ML estimates for possibly hypothetical materials (not first-principles results).

Hf3Zr3Sn4Sb2Rh6 (space group Amm2) | ML-r2SCAN | enthalpy of formation -0.8 eV atom⁻¹
YPO4 (space group C2), Y migration by the vacancy mechanism, charge: 3, path: the easiest | ML-HSE06 on a learned potential's paths | migration barrier 2.8 eV
amorphous 64SiO₂-21MgO-15TiO₂ (mol%) | ML-r2SCAN (remark: a learned potential made the glass) | formation energy per atom -2.9 eV atom⁻¹
CsRb₂Ho(AsO₄)₂ (space group P3̄m1) | ML-r2SCAN | static dielectric constant 10
LiNb₃O₈ (space group C2/c), O self-interstitial (Oᵢ) | ML-r²SCAN with HSE06 band edges (remark: further charges may be stable) | (0/+) donor level above the valence band 1.9 eV
In0.6875Al0.1875Ga0.125As/In0.6875Ga0.3125As0.9375Sb0.0625 on InP(001) | ML-HSE06+SOC (remark: this method failed a lab check) | valence band discontinuity ΔE_v (positive if higher in In₀.₆₈₇₅Al₀.₁₈₇₅Ga₀.₁₂₅As) -0.2 eV
KOsH₂Cl₈ (space group P1̄) | ML-r²SCAN+rVV10 | m_h 6 m0
SrLaTaO₄F₂ (space group P1̄) | ML-HSE06 | predicted E_gap 6.1 eV
CaGa₂O₄ (space group Pna2₁), C atom occupying a Ga lattice site (CGa), in the growth that favours it most | ML-r²SCAN with HSE06 band edges (remark: further charges may be stable) | defect formation energy at mid-gap 0.6 eV
HfO2 (space group P42/nmc), interstitial Hf | ML-r²SCAN with HSE06 band edges (remark: further charges may be stable) | (0/+) donor level above the valence band 4.8 eV
a-NdO₁.₀₉N₀.₂₇/GaN interface | ML-r²SCAN with hybrid band edges (remark: a learned potential made the glass; this method failed a lab check; 4f levels left out) | CBO (Nd₁O₁.₀₉N₀.₂₇ minus GaN) 0.8 eV
Li(110)/LaAlO₃(112̄0) (rhombohedral perovskite structure) interface | ML-r²SCAN+rVV10 (remark: this method failed a lab check) | reversible work per unit area to separate the interface into two free surfaces 1.3 J m⁻²
Ba₂Sr₃Cu₅F₂₀ (space group R3) | ML-r²SCAN+rVV10 | K_0 66 GPa
Ni₃P(110) grown on Sb₂S₃(100) | ML-r²SCAN+rVV10 (remark: this method failed a lab check) | work per unit area to separate the interface into two free surfaces 0.9 J m⁻²
amorphous 27.9Al₂O₃-54.4SiO₂-8.2Y₂O₃-9.5CaO (mol%) | ML-r²SCAN+rVV10 (remark: a learned potential made the glass) | density 3.0 g/cm³
Sn2SbAs (space group R3m), (11-20) surface | ML-r²SCAN+rVV10 | surface energy γ 0.6 J m⁻²